Estimates for ideal, clean interfaces

{"formula": "NbP(001) on an YB4(001) substrate", "xc": "estimated r2SCAN+rVV10", "interfacial work of separation [J/m²]": 4.22}
{"formula": "BaNb4O6(001) on a PtS2(0001) substrate", "xc": "estimated r2SCAN+rVV10", "remark": "this method failed a lab check: work of separation", "interfacial work of separation [J/m²]": 0.99}
{"formula": "VNi3(112) on an Ag(111) substrate", "xc": "estimated r2SCAN+rVV10", "interfacial work of separation [J/m²]": 3.01}
{"formula": "PtAl(110) on a MgCu2(110) substrate", "xc": "estimated r2SCAN+rVV10", "interfacial work of separation [J/m²]": 3.51}
{"formula": "CoGa(110) on a Ni2Si(001) substrate", "xc": "estimated r2SCAN+rVV10", "interfacial work of separation [J/m²]": 3.14}
{"formula": "PbF2(111) on a KErTe2(11-20) substrate", "xc": "estimated r2SCAN+rVV10", "interfacial work of separation [J/m²]": 0.8}
{"formula": "Re(0001) in contact with VSi-terminated A15-structured V3Si(001)", "xc": "estimated r2SCAN+rVV10", "remark": "this method has passed no lab check, and failed one on pairs that react", "interfacial work of separation [J/m²]": 5.53}
{"formula": "Pt(001) in contact with sinoite-structured Si2N2O(010)", "xc": "estimated r2SCAN+rVV10", "remark": "this method failed its lab check", "interfacial work of separation [J/m²]": 2.32}